Approximate values: calculated results with some random noise added.

For reference, the approximate DFT (r2SCAN) energy barrier for migration within the (0 0 1) plane for Bᵢ migration in orthorhombic Si₂N₂O (Cmc2₁, #36, charge state -1) is 3.79 eV.
Going by approximate DFT (r2SCAN), the barrier to long-range migration in three dimensions for Tiᵢ migration in diamond-cubic Ge (Fd-3m, #227, charge state +2, unpaired electrons: 2) should be 0.92 eV.
[approximate DFT (r2SCAN)] The barrier to long-range migration in three dimensions for Hᵢ migration in zincblende BN (F-43m, #216, charge state +1) is 0.66 eV.
In this work, the barrier to long-range migration in three dimensions for Ru migration by the interstitial mechanism in TiO2 (I41/amd, anatase, charge +4, unpaired electrons: 2) at the approximate DFT (r2SCAN) level is about 1.83 eV.
The approximate DFT (r2SCAN) functional places the [0 0 1] migration barrier for Inᵢ migration in zircon-type HfSiO₄ (I4₁/amd, #141, charge state +1) at 0.2 eV.
In the case of La migration by the interstitial mechanism in GaN (P63mc, wurtzite, charge +3) (remark: In r2SCAN a form with the displaced host atom further from the guest, or the host further rearranged, lies up to 0.8 eV below the lowest compact form), the energy barrier for migration within the (0 0 1) plane from approximate hybrid DFT (HSE06) is 0.92 eV.
System: Pᵢ migration in zircon-type HfSiO₄ (I4₁/amd, #141, charge state +5) (remark: r2SCAN's barrier changed by -0.31 eV from the smaller supercell to the larger, so it may not be converged in the cell's size; In r2SCAN a form with the displaced host atom further from the guest, or the host further rearranged, lies up to 0.6 eV below the lowest compact form); functional: approximate DFT (r2SCAN); [0 0 1] migration barrier: about 1.79 eV.
Within the approximate DFT (r2SCAN) approximation, the barrier to long-range migration in three dimensions for migration of the S_P–V_P pair in zincblende InP (F-43m, #216, charge state 0) takes the value 2.6 eV.
Note on migration of the Be_Ga–V_Ga pair in zincblende GaSb (F-43m, #216, charge state -4) (remark: The guest and the vacancy have formal charges of one sign, so they may repel, and be kept together only by the definition): barrier to long-range migration in three dimensions with approximate DFT (r2SCAN) is about 1.9 eV.
With approximate hybrid DFT (HSE06), the [1 2 -1] migration barrier for Caᵢ migration in rhombohedral LaAlO₃ (R-3c, #167, charge state +2) is 1.39 eV.
As for Sbᵢ migration in wurtzite BeO (P6₃mc, #186, charge state +3) (remark: In r2SCAN a form with the displaced host atom further from the guest, or the host further rearranged, lies up to 0.1 eV below the lowest compact form), the barrier to long-range migration in three dimensions with approximate hybrid DFT (HSE06) comes out at about 1.96 eV.
Here the [0 1 1] migration barrier for Nᵢ migration in diamond-cubic Si (Fd-3m, #227, charge state +1) (remark: The lowest form's or the saddle's largest moves, in the smaller cell and then in HSE06, add up to over 0.8 Å, so HSE06's value is less sure) is given by approximate DFT (r2SCAN) as about 1.07 eV.
Here the barrier to long-range migration in three dimensions for Coᵢ migration in zincblende ZnTe (F-43m, #216, charge state +1, unpaired electrons: 2) (remark: The search reached its limit of time before it had tried every likely hop, so a lower path is likelier than usual) is given by approximate DFT (r2SCAN) as 0.25 eV.
For Brᵢ migration in ordered ferroelectric HfZrO₄ (Pc, #7, charge state -1) (remark: In r2SCAN a form with the displaced host atom further from the guest, or the host further rearranged, lies up to 0.6 eV below the lowest compact form), the [1 0 0] migration barrier at the approximate hybrid DFT (HSE06) level of theory is 1.2 eV.
Approximate DFT (r2SCAN) | Crᵢ migration in ordered ferroelectric HfZrO₄ (Pc, #7, charge state +3, unpaired electrons: 3) | [1 0 0] migration barrier | about 3.57 eV
When vanadium migration by the interstitial mechanism in ZnTe (F-43m, zinc-blende, charge 0, unpaired electrons: 3) (remark: The search reached its limit of time before it had tried every likely hop, so a lower path is likelier than usual; In r2SCAN, at the highest saddle, a mostly filled level lies 0.31 eV above the host's conduction edge, so with that method's gap the defect may not hold this charge there; If the spin changes on the way, to 5 unpaired electrons, the barrier in r2SCAN could be as low as 0.73 eV; If the spin changes on the way, to 5 unpaired electrons, the barrier in HSE06 could be as low as 0.82 eV) is treated with approximate DFT (r2SCAN), the barrier to long-range migration in three dimensions is about 1.12 eV.
